Estimates, from a fitted model

For each compound: ML-estimated low-frequency dielectric constant; ML-estimated enthalpy of formation [eV/atom]; ML-estimated highest phonon frequency [cm⁻¹]
CaSi2Y2O8: 10.1 -3.62 978
Mg11Ta2Ti3Nb2O27: 17.4 -3.13 831
Cu2Al6O11: 9.4 -2.90 819
TaHoSr2O6: 24.8 -3.50 808
Eu2GeO5: 11.9 -2.99 778
K2MnO3 (C2/m): 8.9 -1.90 692
Ba2Nb0.5Ta0.5InCr0.036O6.05: 28.9 -2.98 809
Pt3TbI15: 7.3 -0.44 199
FeLiSi2Se6: 9.5 -0.68 514
Y0.39Yb0.61PO4: 9.1 -3.30 1113
Sc2Te2Br2O13: 10.7 -1.51 807
K2Ho1.4Dy0.6Ti3O10: 74 -3.32 843
BiBa2AsO6: 17.4 -2.28 795
Ca2Ti2CoO7: 34.1 -3.04 800
CdH2: 13.5 0.17 1407
Gd2MnMgO6: 19.2 -3.18 679
Ce1.98Bi0.02O3: 21.5 -3.75 434
Pb0.9Cd0.1F2: 30.1 -2.33 352
sulfur tetrabromide: 5.6 -0.13 414
Sr4PrO10Bi3: 24.0 -2.42 651
MoNdN3: 33.6 -1.00 866
Ba2DyNbCe0.0176Pr0.0004O6.04: 41.1 -3.42 806
TlRb2Br5: 9.9 -1.32 182
La2O2.4Te0.6: 21.8 -3.49 491
Ca2MnO3: 14.0 -2.87 496
Na1.27Ag0.73MoO4: 8.5 -1.79 881
Sr2YbPO6: 15.9 -3.40 961
AsErMnO: 18.5 -2.06 447
EuYO3: 18.5 -3.73 588
Sr3Te2O9: 14.6 -2.29 790
Li2NiSe2O8: 7.5 -1.34 926
Dy3GdCa4O10: 18.8 -3.61 656